Estimated by a model fitted to DFT

compound & symmetry & case & functional & remark & result \\
\hline
ferroelectric orthorhombic HfO$_{2}$ & - & Zr-for-Hf substitution adjacent to a K-for-Hf substitution & ML-HSE06 hybrid DFT & - & binding energy of the complex for ($\mathrm{K_{Hf}}$-$\mathrm{Zr_{Hf}}$)′ from $\mathrm{K_{Hf}}$′ + $\mathrm{Zr_{Hf}}^{×}$ (isolated defects minus complex) 0.08 eV \\
monoclinic ZrO$_{2}$ & - & In-for-Zr substitution adjacent to a Ca-for-Zr substitution & ML-HSE06 hybrid DFT & shallow levels aren't counted & (3−/1−) level relative to the valence band maximum 1.67 eV \\
3C-SiC & F-43m & Bi on C's site next to O on C's site & estimated HSE06 hybrid DFT & - & binding energy of the complex for ($\mathrm{Bi_{C}}$-$\mathrm{O_{C}}$)$^{×}$ from $\mathrm{Bi_{C}}^{×}$ + $\mathrm{O_{C}}^{×}$ (isolated defects minus complex) 1.46 eV \\
diamond cubic Si & - & Pt at a substitutional site adjacent to Au at a substitutional site & surrogate HSE06 hybrid DFT & shallow levels aren't counted & (0/1+) level relative to the valence band maximum 0.31 eV \\